Machine-learning estimates for known or invented materials:

We ran ML-r²SCAN+rVV10 on P-3m1 ZrTe2(0001) on I41/a BaWO4(001) (remark: this method failed a lab check) and found that its work of separation is 0.30 J m-2.

When In(101)/LaSb(100) is calculated with ML-r²SCAN+rVV10 (remark: this method failed a lab check), the work of separation is 0.90 J m-2.

We ran ML-r²SCAN+rVV10 on LuMg(100)/ZnSe(100) (remark: this method failed a lab check) and found that its work of separation is 2.70 J m-2.

We ran ML-r²SCAN+rVV10 on Pt(100)/Pd3B(010), fit 3 (remark: this method failed a lab check) and found that its work of separation is 3.72 J m-2.

We ran ML-r²SCAN+rVV10 on WB(001)/RbNdS2(0001) (remark: this method failed a lab check) and found that its work of separation is 0.29 J m-2.

We ran ML-r²SCAN+rVV10 on HfMo2(110)/hexagonal CdS(11-20) (remark: this method failed a lab check) and found that its work of separation is 2.57 J m-2.

When F-43m BeTe(100) on P4/mbm Mo3B2(100) is calculated with ML-r²SCAN+rVV10 (remark: this method failed a lab check), the work of separation is 2.84 J m-2.

When Pm-3m RuAl(111) on P63mc CdSe(10-10) is calculated with ML-r²SCAN+rVV10 (remark: this method failed a lab check), the work of separation is 2.06 J m-2.

When Fm-3m ZrB12(100) on Immm V3B4(001) is calculated with ML-r²SCAN+rVV10 (remark: this method failed a lab check), the work of separation is 5.70 J m-2.

We ran ML-r²SCAN+rVV10 on Pm-3m ScPd3(100) on P21/m Nb2Se3(10-1) (remark: this method failed a lab check) and found that its work of separation is 1.55 J m-2.

When Zr5Ge3(10-10)/NdGa2(10-11), fit 3 is calculated with ML-r²SCAN+rVV10 (remark: this method failed a lab check), the work of separation is 2.78 J m-2.

When HfC(100)/SnO2(100), fit 2 is calculated with ML-r²SCAN+rVV10 (remark: this method failed a lab check), the work of separation is 1.40 J m-2.

When ScAs(100)/BP(110) is calculated with ML-r²SCAN+rVV10 (remark: this method failed a lab check), the work of separation is 0.98 J m-2.

We ran ML-r²SCAN+rVV10 on CuSbS2(100)/ScPO4(110) (remark: this method failed a lab check) and found that its work of separation is 0.32 J m-2.

When cubic TaN(100)/Cr2AlC(10-10) is calculated with ML-r²SCAN+rVV10 (remark: this method failed a lab check), the work of separation is 1.91 J m-2.

When HgIn(10-14)/rhombohedral Al2O3(01-12), fit 2 is calculated with ML-r²SCAN+rVV10 (remark: this method failed a lab check), the work of separation is 0.68 J m-2.

We ran ML-r²SCAN+rVV10 on Rh2P(110)/AlInP2(112) [zincblende (110)] (remark: this method failed a lab check) and found that its work of separation is 2.40 J m-2.

We ran ML-r²SCAN+rVV10 on Fd-3m La2Zr2O7(110) on Fm-3m MgSe(100) (remark: this method failed a lab check) and found that its work of separation is 0.59 J m-2.

We ran ML-r²SCAN+rVV10 on trigonal Pr2O3(0001)/InTaO4(010) (remark: this method failed a lab check) and found that its work of separation is 1.74 J m-2.

When tetragonal MoO2(100)/MgAs4(101) is calculated with ML-r²SCAN+rVV10 (remark: this method failed a lab check), the work of separation is 0.86 J m-2.

When YPd3(110)/CdP2(100) is calculated with ML-r²SCAN+rVV10 (remark: this method failed a lab check), the work of separation is 2.16 J m-2.

We ran ML-r²SCAN+rVV10 on NaBr(100)/CuBS2(101) (remark: this method failed a lab check) and found that its work of separation is 0.40 J m-2.

We ran ML-r²SCAN+rVV10 on Ge2Sb2Te5(0001)/WSe2(0001), fit 2 (remark: this method failed a lab check) and found that its work of separation is 0.29 J m-2.

When ZrSi2(021)/ZnSb2O6(101), fit 2 is calculated with ML-r²SCAN+rVV10 (remark: this method failed a lab check), the work of separation is 2.65 J m-2.